{"formula": "Sr2PdAu3Ge4", "sg": "C2", "xc": "ML-r2SCAN", "shear-wave speed cs [km/s]": 1.62}
{"formula": "Bi3GaPd12", "sg": "P4/mmm, no. 123", "xc": "ML-r2SCAN", "shear-wave speed cs [km/s]": 1.80}
{"formula": "LaBaTe2F", "sg": "P4/nmm, no. 129", "xc": "ML-r²SCAN+rVV10", "shear-wave speed cs [km/s]": 1.50}
{"formula": "Co2La8Si", "sg": "C2/m, no. 12", "xc": "ML-r2SCAN", "shear-wave speed cs [km/s]": 1.41}
{"formula": "BaNiO4Sc", "sg": "Fmmm, no. 69", "xc": "ML-r²SCAN+U", "shear-wave speed cs [km/s]": 3.31}
{"formula": "SnW2V2", "sg": "C2/m, no. 12", "xc": "ML-r2SCAN", "shear-wave speed cs [km/s]": 2.77}
{"formula": "In3GaLa3Ge2", "sg": "P-62m, no. 189", "xc": "ML-r2SCAN", "shear-wave speed cs [km/s]": 2.02}
{"formula": "Ga3Co2", "sg": "I4/mmm, no. 139", "xc": "ML-r2SCAN", "shear-wave speed cs [km/s]": 2.92}